Estimated by a model fitted to DFT

| crystal | functional | remark | interfacial work of separation [J/m²] |
|---|---|---|---|
| cubic YP(100)/hexagonal Mg(0001) interface | ML-estimated r²SCAN+rVV10 | - | 0.92 |
| tetragonal Y<sub>2</sub>BiO<sub>2</sub>(103)/tetragonal PdHg(110) interface | ML-estimated r²SCAN+rVV10 | - | 1.15 |
| tetragonal Ir<sub>3</sub>Si(001)/AlB2-type YSi<sub>2</sub>(10-10) interface | ML-estimated r²SCAN+rVV10 | - | 4.37 |
| tetragonal CoPt(001)/rock-salt PaAs(100) interface | ML-estimated r²SCAN+rVV10 | - | 4.51 |
| orthorhombic CrB(021)/monoclinic MoO<sub>2</sub>(100) interface | ML-estimated r²SCAN+rVV10 | - | 3.23 |
| orthorhombic IrGe(001)/hexagonal HfB<sub>2</sub>(10-11) interface | ML-estimated r²SCAN+rVV10 | - | 3.31 |
| Pnnm PtGe2(110) on Pm-3m NdCd(111) | ML-estimated r²SCAN+rVV10 | - | 2.58 |
| cubic CsBr(110)/orthorhombic KAuO<sub>2</sub>(010) interface | ML-estimated r²SCAN+rVV10 | - | 0.27 |
| body-centered tetragonal In(110)/WC-type MoP(0001) interface | ML-estimated r²SCAN+rVV10 | - | 3.25 |
| Cmcm ZrSi2(021) on Pm-3m BaMoO3(110) | ML-estimated r²SCAN+rVV10 | - | 1.52 |
| zinc-blende AlSb(110)/antifluorite Mg<sub>2</sub>Si(110) interface | ML-estimated r²SCAN+rVV10 | - | 1.61 |
| chalcopyrite MgGeAs<sub>2</sub>(001)/pyrite-type PtAs<sub>2</sub>(100) interface | ML-estimated r²SCAN+rVV10 | - | 1.66 |
| Fm-3m NaCl(100) on Pnma Ba3GeO(010) | ML-estimated r²SCAN+rVV10 | - | 0.47 |
| B2 YAg(100)/SnSe(010) [Cmcm] interface | ML-estimated r²SCAN+rVV10 | this method failed a lab check: work of separation | 2.51 |
| hexagonal La<sub>10</sub>Si<sub>8</sub>O<sub>3</sub>(10-10)/tetragonal SnO<sub>2</sub>(101) interface | ML-estimated r²SCAN+rVV10 | this method failed a lab check: work of separation | 2.88 |
| orthorhombic YGe<sub>3</sub>(010)/antifluorite K<sub>2</sub>Te(110) interface | ML-estimated r²SCAN+rVV10 | this method failed a lab check: work of separation | 0.45 |